A fitted model's guesses for materials that may not exist

ML-DFT (r2SCAN) gives the (110) surface of Zr6SbAs in I213 an E<sub>ads</sub>(H) from r2SCAN of -1.24 eV. ML-RPBE gives a trigonal SrTa<sub>2</sub>O<sub>6</sub>(10-11) slab in P-31m a RPBE E<sub>ad</sub>(CH<sub>3</sub>) of 1.85 eV. ML-RPBE predicts that a rhombohedral UHfTa<sub>2</sub>C<sub>4</sub>(01-18) slab in R3m has a RPBE E<sub>ad</sub>(CO) of -1.15 eV. ML-RPBE predicts that a tetragonal Pt<sub>4</sub>Be<sub>4</sub>Ge(110) slab in I4/mmm has a DFT-RPBE adsorption energy E<sub>ads</sub> of O of -0.47 eV. an ML model of the study of adsorption in HSE06+D4 (starting from r2SCAN's structures) gives a trigonal HfAl<sub>4</sub>Si<sub>4</sub>(0001) slab in P-3m1 an energy of adsorption of OH from the D4-corrected HSE06 hybrid functional of -0.71 eV. ML-RPBE predicts that an orthorhombic Fe<sub>7</sub>V<sub>4</sub>Si<sub>3</sub>(010) slab in Cmmm has a DFT-RPBE adsorption energy E<sub>ads</sub> of N of -1.43 eV. ML-DFT (r2SCAN) gives a trigonal BaSi(PO<sub>4</sub>)N(10-11) slab in P3<sub>2</sub>21 an energy of adsorption of CH<sub>3</sub> (r²SCAN meta-GGA) of 0.73 eV. an ML model of the study of adsorption in HSE06+D4 (starting from r2SCAN's structures) predicts that a rhombohedral Li<sub>3</sub>Hg<sub>3</sub>Sn(10-14) slab in R3m has an adsorption energy ΔE_H calculated with HSE06+D4 of 0.01 eV. an ML model of the study of adsorption in HSE06+D4 (starting from r2SCAN+rVV10's structures) gives a cubic NiGeZn(111) slab in F-43m an energy of adsorption of CO from the D4-corrected HSE06 hybrid functional of -1.28 eV. ML-RPBE predicts that a monoclinic Y<sub>20</sub>Pa<sub>3</sub>HfMoAl<sub>15</sub>C<sub>32</sub>(001) slab in Cm has a DFT-RPBE adsorption energy E<sub>ads</sub> of C of 2.67 eV. an ML model of the study of adsorption in HSE06+D4 (starting from r2SCAN's structures) predicts that a PrMo<sub>6</sub>Se<sub>8</sub> Chevrel phase(10-10) slab has an adsorption energy ΔE_H calculated with HSE06+D4 of 0.10 eV. an ML model of the study of adsorption in HSE06+D4 (starting from r2SCAN+rVV10's structures) predicts that a monoclinic YScIn<sub>2</sub>O<sub>6</sub>(10-1) slab in P2<sub>1</sub>/m has an adsorption energy ΔE_S calculated with HSE06+D4 of 0.19 eV.